Estimated by a model fitted to DFT

{"compound": "NiSi(111)/CoGa₃(001) interface", "method": "estimated r²SCAN+rVV10", "ideal work of separation [J/m²]": 2.95}
{"compound": "Sr₂Sn(100)/SrCaSi(001) interface", "method": "estimated r²SCAN+rVV10", "ideal work of separation [J/m²]": 0.81}
{"compound": "MoO₂(1̄01)/Ce(001) interface", "method": "estimated r²SCAN+rVV10", "remark": "this method has passed no lab check, and failed one on pairs that react", "ideal work of separation [J/m²]": 3.57}
{"compound": "Ti₆Ge₅(110)/Ir(111) interface", "method": "estimated r²SCAN+rVV10", "ideal work of separation [J/m²]": 5.29}
{"compound": "YGe₃(010)/CuAu(001) interface", "method": "estimated r²SCAN+rVV10", "ideal work of separation [J/m²]": 2.92}
{"compound": "Pt₂Ge₃(100)/PtGe(001) interface", "method": "estimated r²SCAN+rVV10", "ideal work of separation [J/m²]": 2.33}
{"compound": "BaNbO₃(100)/hexagonal YSi₂(101̄1) interface", "method": "estimated r²SCAN+rVV10", "ideal work of separation [J/m²]": 1.23}
{"compound": "Na(110) on LiTaO3(10−10) (lithium niobate structure)", "method": "estimated r²SCAN+rVV10", "remark": "this method failed a lab check: a work of adhesion's change between two substrates", "ideal work of separation [J/m²]": 0.77}